# Estimates from a network trained on simulations for materials that may not exist (not first-principles results)

ML-r²SCAN+rVV10 run on monoclinic GeOSe (P2₁/c), O_Se + Se_O antisite pair, charge: 0 finished: formation energy of a pair of neighbouring anti-site defects = 1.32 eV
ML-r²SCAN+U run on orthorhombic AlFeO₆Rh₂ (Pmma), Rh_Fe + Fe_Rh antisite pair, charge: 0 finished: formation energy of a pair of neighbouring anti-site defects = 0.39 eV
ML-r²SCAN run on orthorhombic InMg₅Sr₆ (Cmmm), In_Mg + Mg_In antisite pair, charge: 0 finished: formation energy of a pair of neighbouring anti-site defects = -0.10 eV
ML-r²SCAN run on orthorhombic Mg₂PtSr (Cmcm), Mg_Sr + Sr_Mg antisite pair, charge: 0 finished: formation energy of a pair of neighbouring anti-site defects = 1.45 eV
ML-r²SCAN run on tetragonal FeGeRh (P4/nmm), Rh_Fe + Fe_Rh antisite pair, charge: 0 finished: formation energy of a pair of neighbouring anti-site defects = 0.68 eV
ML-r²SCAN run on tetragonal BaGeMn (P4/nmm), Ba_Mn + Mn_Ba antisite pair, charge: 0 finished: formation energy of a pair of neighbouring anti-site defects = 3.28 eV
ML-r²SCAN run on LaIr2Ga2 (P4/nmm), Ir and Ga on each other's sites, charge: 0 finished: formation energy of a pair of neighbouring anti-site defects = 1.38 eV
ML-r²SCAN run on orthorhombic P₂Th (Cmcm), P_Th + Th_P antisite pair, charge: 0 finished: formation energy of a pair of neighbouring anti-site defects = 4.14 eV
ML-r²SCAN+rVV10 run on tetragonal Co₂SnTeTi₂ (P4̄m2), Sn_Ti + Ti_Sn antisite pair, charge: 0 finished: formation energy of a pair of neighbouring anti-site defects = 3.03 eV
ML-r²SCAN run on tetragonal AuSi₄Ti (P4/mmm), Au_Ti + Ti_Au antisite pair, charge: 0 finished: formation energy of a pair of neighbouring anti-site defects = 1.51 eV
ML-r²SCAN run on monoclinic MnNa₂SSe₂ (C2/m), Se_Na + Na_Se antisite pair, charge: 0 finished: formation energy of a pair of neighbouring anti-site defects = 2.83 eV
ML-r²SCAN run on rhombohedral BiTe (R3̄m), Te_Bi + Bi_Te antisite pair, charge: 0 finished: formation energy of a pair of neighbouring anti-site defects = 0.68 eV
ML-r²SCAN run on cubic Mn₂Si₃ (P4₁32), Si_Mn + Mn_Si antisite pair, charge: 0 finished: formation energy of a pair of neighbouring anti-site defects = 2.27 eV
ML-r²SCAN run on MnFe8Rh3 (Pmmm), Mn and Rh on each other's sites, charge: 0 finished: formation energy of a pair of neighbouring anti-site defects = 0.01 eV
ML-r²SCAN run on WC-type TeZr, Te_Zr + Zr_Te antisite pair, charge: 0 finished: formation energy of a pair of neighbouring anti-site defects = 5.77 eV
ML-r²SCAN+rVV10 run on orthorhombic Mg₁₅S₈Se₈Zn (Fmm2), Zn_Se + Se_Zn antisite pair, charge: 0 finished: formation energy of a pair of neighbouring anti-site defects = 5.86 eV